| formula | space group | method | net spin moment [μ_B/atom] |
|---|---|---|---|
| Sc4InS2 | Cmcm | ML-r2SCAN | 0.001 |